| crystal | symmetry | system | functional | remark | result |
|---|---|---|---|---|---|
| Ba4Sb6O13 | I4mm | - | ML-r2SCAN | - | E_f -2.03 eV/atom |
| ZnP2Se3 | Pnnm | - | ML-r2SCAN+rVV10 | - | shear elastic modulus 14.3 GPa |
| C17H13BrN4O2 | P-1 | - | ML-r2SCAN | - | ε∞ (r2SCAN) 3.17 |
| SrCuSF | P4/nmm | N on S's site, in the growth that favours it most | ML-r2SCAN with HSE06 band edges | further charges may be stable | formation energy with the Fermi level at midgap 3.75 eV |